Estimated by a model fitted to DFT

{"formula": "diamond cubic Si", "sg": "Fd-3m", "case": "Ag on Si's site next to interstitial Cl", "xc": "estimated DFT-HSE06", "binding energy (Ag_Si′ + Cl_i^{•} -> (Ag_Si–Cl_i)^{×}, > 0 is attractive) [eV]": 1.28}
{"formula": "bulk 2H-WSe2", "case": "diffusion of interstitial H, q=-1", "xc": "estimated DFT-HSE06", "migration barrier [eV]": 1}
{"formula": "InGaZnO4", "sg": "P2/m", "case": "O self-interstitial paired with Mn substituting for Ga (O_i–Mn_Ga), long-range-ordered alloy", "xc": "ML-predicted DFT-HSE06", "binding energy (Mn_Ga^{×} + O_i^{×} -> (Mn_Ga–O_i)^{×}, > 0 is attractive) [eV]": 0.37}
{"formula": "4H-SiC", "case": "Zn substituting for C paired with O substituting for C (ZnC–OC)", "xc": "ML-DFT-HSE06", "remark": "shallow levels aren't counted", "(0/2-) transition level above the valence band [eV]": 2.87}
{"formula": "zinc-blende GaAs", "sg": "F-43m", "case": "Na on Ga's site next to interstitial N", "xc": "ML-estimated DFT-HSE06", "binding energy (Na_Ga′′ + N_i^{×} -> (Na_Ga–N_i)′′, > 0 is attractive) [eV]": 0.43}
{"formula": "baddeleyite (ZrO2)", "case": "Sr substituting for Zr paired with C substituting for Zr (SrZr–CZr)", "xc": "ML-predicted DFT-HSE06", "binding energy (C_Zr^{×} + Sr_Zr′′ -> (C_Zr–Sr_Zr)′′, > 0 is attractive) [eV]": 1.11}
{"formula": "GaN", "case": "Co at an interstitial site paired with Ge substituting for Ga (Co_i–Ge_Ga)", "xc": "estimated DFT-HSE06", "binding energy (Ge_Ga^{•} + Co_i^{•} -> (Ge_Ga–Co_i)^{••}, > 0 is attractive) [eV]": -0.54}
{"formula": "corundum Al2O3", "case": "diffusion of interstitial Pt, q=+4", "xc": "ML-estimated DFT-r2SCAN", "migration barrier [eV]": 4.39}